Ru₃Mn deposited on HfO₂ was studied in ML-r²SCAN (remark: a learned potential made the glass; this method failed a lab check), where its Φm,eff equals 4.29 eV.
Within ML-r²SCAN, NaCuGa₂O₄ [P1̄, #2] (300 K) is found to have a κL (isotopically pure) of 11.1 W/m-K.
BiSCl [Pnma, #62] was studied in ML-r2SCAN+rVV10 (remark: without LO-TO splitting), where its maximum zone-center phonon frequency (no LO-TO splitting) equals 303 1/cm.
Within an ML model of the study of adsorption in HSE06+D4 (starting from r2SCAN's structures), the (0001) surface of MgHf2Co3 [P3m1] is found to have an E_ads of OH (HSE06+D4) of -1.98 eV.
Within ML-r²SCAN, amorphous Si80Al20 oxynitride with 38% N (remark: a learned potential made the glass) is found to have a predicted energy gap including band tails of 3.74 eV.
Within ML-r2SCAN+rVV10, RbMgCd₃As₃ [P6₃mc, #186] is found to have a hole effective mass of 0.60 m₀.
Within ML-r²SCAN, SrPdPtGe₂ [Pmmm, #47] is found to have an E_form of -0.76 eV atom⁻¹.
Within ML-r²SCAN, Ti₃Sc deposited on HfO₂ (remark: a learned potential made the glass) is found to have a W_sep (unrelaxed) of 4.27 J/m^2.
Within ML-PBEsol, Ba₂AcPt [Cm, #8] is found to have a resistivity ρ at 300 K of 57 uOhm cm.
Within ML-r²SCAN, Ta₂Au₆Al [P6₃/mcm, #193] is found to have a plasma energy of 3.83 eV.
Within ML-r2SCAN+rVV10 with HSE06 band edges, Ti₅Te₄(110) (I4/m)/TiO₂(101) (P4₂/mnm) (remark: this method failed a lab check) is found to have a φBn of 0.39 eV.
V_O[0] in LiNiNbO₄ [P4₃22, #95] (O-rich limit) was studied in ML-r²SCAN, where its formation energy E_f equals 5.42 eV.
Cu(111) (Fm3̄m)/NaF(100) (Fm3̄m) was studied in ML-r2SCAN+rVV10 with HSE06 band edges (remark: this method failed a lab check), where its φBn equals 4.02 eV.
a KSbO₂(230) slab [Pbcm, #57] was studied in ML-r2SCAN+rVV10, where its E_vac − E_VBM equals 4.75 eV.
a Ni₂Pd₆Sb(013) slab [Immm, #71] was studied in ML-r²SCAN, where its workfunction equals 4.73 eV.
BeInAl₂AsSe₃S [I4̄, #82] was studied in ML-r²SCAN, where its Tr(κL)/3 of the isotopically pure material at 300 K (BTE, r2SCAN functional) equals 9.8 W/m-K.
Ba₃IrV₂O₉ [Pmn2₁, #31] (300 K) was studied in ML-r2SCAN+U, where its κL (isotopically pure) equals 2.30 W/m-K.
Within ML-DD-RSH-CAM, LaMg₅Sb₉Se₉S₁₁ [P1, #1] is found to have a predicted E_gap of 1.99 eV.
Within ML-r²SCAN, NiSc deposited on ZrO₂ (remark: a learned potential made the glass; this method failed a lab check) is found to have a Φm,eff of 3.62 eV.
I4/mcm Zr2Ni(211) on Fm-3m SrF2(111) was studied in ML-r2SCAN+rVV10 with HSE06 band edges (remark: this method failed a lab check), where its φBn equals 2.05 eV.
Within ML-r2SCAN+rVV10, Pt₃Sn(111)/BeO(112̄0) (remark: this method failed a lab check) is found to have an interface separation energy of 0.63 J/m^2.
a K₂Y₂ZrAs₂Se₃S₆(001) slab [Pm, #6] (from the bulk band edges) was studied in ML-r2SCAN+rVV10, where its E_vac − E_VBM equals 3.98 eV.
a film of Gd₃Ga₅O₁₂(110) (Ia3̄d) on CaCl₂(010) (Pnnm) was studied in ML-r2SCAN+rVV10 (remark: this method failed a lab check), where its work of separation per unit area equals 1.12 J/m^2.
a UCd₂Ag₂W₆O₁₆(021) slab [Cmmm, #65] was studied in ML-r²SCAN, where its γ_surf equals 1.15 J/m^2.
Within ML-r2SCAN+rVV10 with HSE06 band edges, Y₃Al₅O₁₂(110) (Ia3̄d) grown on Zn₂SnO₄(010) (Imma) [spinel (110)] is found to have an Ev(Y₃Al₅O₁₂) - Ev(Zn₂SnO₄) of -0.89 eV.
P63/mmc PtSb(10-11) on I-42d ZnSiAs2(100) was studied in ML-r2SCAN+rVV10 with HSE06 band edges (remark: this method failed a lab check), where its φBn equals 1.18 eV.
Within ML-r²SCAN, Ta₂AlC in contact with GaN(101̄0) is found to have an interface energy per unit area of 0.39 J/m^2.
a SrTcH₉(101̄0) slab [P6₃/mmc, #194] (from the bulk band edges) was studied in ML-r²SCAN, where its E_vac − E_VBM equals 6.52 eV.
Within ML-r²SCAN, Ru₃Ir deposited on Al₂O₃, with 2 interfacial O atoms per nm² (remark: a learned potential made the glass; this method failed a lab check) is found to have a Φm,eff of 4.97 eV.
a stack with a mixed oxide of molybdenum (75%) and zirconium (25%) between amorphous SiO₂ and amorphous HfO₂ was studied in ML-r²SCAN (remark: a learned potential made the glass; this method failed a lab check; the HfO2 is largely crystalline), where its Vt shift equals -0.212 V.
F-43m TiPtGe(100) on C2/c Lu2SiO5(20-1) was studied in ML-r2SCAN+rVV10 with HSE06 band edges, where its Ev(TiPtGe) - Ev(Lu₂SiO₅) equals 3.84 eV.
a-Al-Ga-O (cation ratio Al:Ga = 84:16) was studied in ML-r2SCAN+rVV10 (remark: a learned potential made the glass), where its E-modulus equals 156 GPa.